Surrogate-model predictions

| Formula | Functional | Remark | Result |
|---|---|---|---|
| LaScO3(010)–Na(110) interface | ML-r2SCAN+rVV10 | this method failed a lab check: a work of adhesion's change between two substrates | separation work 1.08 J/m2 |
| cubic MgAu(111)/rhombohedral AlF3(0001) | ML-r2SCAN+rVV10 | this method failed a lab check: work of separation | ideal work of separation (W_sep) 1.23 J/m2 |
| Cmcm NiB(010) on Pm-3n V3Sb(110) | ML-r2SCAN+rVV10 | - | ideal work of separation (W_sep) 4.25 J/m2 |
| C2/m Nb2Se(100) on P63/mmc Hf(10-11) | ML-r2SCAN+rVV10 | - | ideal work of separation (W_sep) 2.92 J/m2 |
| cubic AlP(100)/trigonal La2O2S(01-11) | ML-r2SCAN+rVV10 | - | ideal work of separation (W_sep) 1.16 J/m2 |
| P63mc PbI2(0001) on R-3m YOF(0001) | ML-r2SCAN+rVV10 | - | ideal work of separation (W_sep) 0.21 J/m2 |
| orthorhombic BaBr2(101)/hexagonal GaN(10-10) | ML-r2SCAN+rVV10 | - | ideal work of separation (W_sep) 0.86 J/m2 |
| cubic Cu3Au(100)/hexagonal LaZn5(10-10) | ML-r2SCAN+rVV10 | - | ideal work of separation (W_sep) 3.03 J/m2 |